Estimates, from a fitted model

For each compound: ML-estimated formation enthalpy per atom [eV per atom]; ML-estimated volume per atom [Å³]
Zr₂Pt: -0.8 20.0
Er₅Si₃: -0.8 23.2
KEuCl₄: -2.4 28.2
Ag2Se0.97S0.03O3: -0.64 14.63
ZnMo4O13: -1.9 14.23
RhIO: -0.64 20.7
YbVF₈: -3.4 13.98
CeTlF₄ (P6̄, no. 174): -3.6 16.95